Machine-learning estimates, not calculations

rhombohedral MoS₂(0001) with an orthorhombic K₂PtS₂(011) overlayer by surrogate r2SCAN+rVV10 -> work of separation 0.34 J/m²
tetragonal CuBSe₂(101) with a TiSi₂(111) (Fddd) overlayer by surrogate r2SCAN+rVV10 (remark: this method failed a lab check: work of separation) -> work of separation 1.6 J/m²
orthorhombic RuGa₂(001) with a rhombohedral Bi₄Se₃(0001) overlayer by surrogate r2SCAN+rVV10 (remark: this method failed a lab check: work of separation) -> work of separation 1.04 J/m²
hexagonal AgAlO₂(101̄0) with an orthorhombic LiC(101) overlayer by surrogate r2SCAN+rVV10 -> work of separation 0.57 J/m²
Fm-3m YSb(100) on Pbcn FeAl3Si2(001) by surrogate r2SCAN+rVV10 -> work of separation 1.65 J/m²
P4/mmm CoPt(001) on I41/a HfGeO4(001) by surrogate r2SCAN+rVV10 (remark: this method failed a lab check: work of separation) -> work of separation 1.78 J/m²
tetragonal SrTiN₂(001) with a cubic ZrB₁₂(100) overlayer by surrogate r2SCAN+rVV10 (remark: this method failed a lab check: work of separation) -> work of separation 2.54 J/m²
tetragonal BaNb₄O₆(100) with a cubic LaRh₂(100) overlayer by surrogate r2SCAN+rVV10 -> work of separation 2.81 J/m²
trigonal Ti₆O(101̄0) with a tetragonal Fe₂B(101) overlayer by surrogate r2SCAN+rVV10 -> work of separation 4.51 J/m²
trigonal Er₂O₂Se(0001) with a rhombohedral RbLaO₂(0001) overlayer by surrogate r2SCAN+rVV10 -> work of separation 0.28 J/m²
P-3m1 CaMg2Bi2(0001) on F-43m GaAs(100) by surrogate r2SCAN+rVV10 -> work of separation 0.97 J/m²
hexagonal ZnS(0001)A with a cubic GaAs(111)B overlayer by surrogate r2SCAN+rVV10 -> work of separation 2.07 J/m²
cubic LiGa(100) with a rhombohedral Ni₃C(101̄4) overlayer by surrogate r2SCAN+rVV10 -> work of separation 3.26 J/m²
R-3m As(0001) on Fm-3m ScAs(100) by surrogate r2SCAN+rVV10 -> work of separation 0.55 J/m²
rhombohedral Ba₃W₂O₉(011̄2) with a tetragonal ZrO₂(100) overlayer by surrogate r2SCAN+rVV10 -> work of separation 1.09 J/m²
rhombohedral CuRhO₂(011̄2) with a monoclinic BiO₂(111̄) overlayer by surrogate r2SCAN+rVV10 -> work of separation 1.59 J/m²